ML estimates (not simulated directly):

## Mg9Sn5 in P6_3/m, no. 176
ML-r²SCAN results
shear modulus μ: 24.9 GPa

## Y4Ir3O12 in P-1, no. 2, (1 1 1) face
ML-r²SCAN results
VBM depth below vacuum: 4.74 eV

## amorphous Ge26Ga13Si9Se52
ML-r2SCAN+D3 results
remark: a learned potential made the glass
energy of formation (E_form): -0.27 eV atom⁻¹

## Ag2MgGeSe2S2 in C2, In on Mg's site
ML-DD-RSH-CAM results
remark: further charges may be stable
transition level ε(+/0) measured from the VBM: 2.03 eV

## La3Pt4Zn4 in Immm, no. 71
ML-r²SCAN results
estimated bandgap energy: 0.00 eV

## BaSi2O5 in Pnma, K on Ba's site
ML-DD-RSH-CAM results
remark: further charges may be stable
transition level ε(0/-) measured from the VBM: 2.69 eV

## GdTaO6 in P-3m1, no. 164
ML-r²SCAN results
hole mass: 2.86 m₀

## Mg2CdZn2Te5 in I-4m2, no. 119, point defect Cu_Mg
ML-HSE results
remark: further charges may be stable
transition level ε(0/-) measured from the VBM: 0.45 eV

## SrNi2(PO4)2 in R-3, no. 148
ML-r2SCAN+U results
effective mass of electrons: 21.3 m₀

## Zr6Al9NiGe8 in P2, no. 3, (1 1 1) face
ML-r²SCAN results
vacuum work function: 4.17 eV

## ML h-BN/Ca2N interface
ML-r2SCAN+rVV10 results
energy per unit area to separate the interface into unrelaxed slabs: 0.42 J m-2

## InGeSiP in Pmn21, In migration by the vacancy mechanism, charge: 3, path: the easiest
ML-HSE06 on a learned potential's paths results
diffusion barrier: 1.32 eV

## Ta2Sb4Rh3 in Pa-3, no. 205
ML-r²SCAN results
shear modulus μ: 52 GPa

## CdRh2SiO6 in P4_2/nmc, no. 137, temperature: 300
ML-r²SCAN results
direction-averaged phonon thermal conductivity of the isotopically pure crystal at 300 K from the Boltzmann transport equation with r2SCAN: 11.8 W m-1 K-1

## LaLiS2 in P2_1/m, no. 11
ML-r2SCAN+rVV10 results
effective mass of electrons: 0.64 m₀

## a-W31Te23S46
ML-r2SCAN+rVV10 results
remark: a learned potential made the glass
E: 44.8 GPa